Estimates, from a fitted model

# ML-estimated bulk modulus [GPa]; ML-estimated formation enthalpy per atom [eV/atom]; ML-estimated Young's modulus [GPa]; ML-estimated heat conductivity [W/(m K)]; ML-estimated characteristic Debye temperature [K]
SrNi$_2$ intermetallic is 83 -0.09 80 19.1 250
BaLiO$_2$ (barium lithium oxide) [No. 12] is 72 -2.3 80 2.04 328
BaKF3 is 40.1 -3.7 49 2.42 281
SiNb$_4$Se$_8$ is 78 -1.0 100 1.35 257
Cd$_{0.6}$As$_{0.97}$Bi$_{1.4}$ is 41.5 -0.04 44 0.98 138
Ba$_2$GdPd$_3$O$_7$ (barium gadolinium palladium oxide) [No. 47] is 120 -2.1 140 5.0 333
NaSr$_3$Au$_4$ intermetallic is 43.0 -0.61 43 25.2 159
Fe$_5$P$_3$ (iron phosphide) is 175 -0.48 240 4.63 525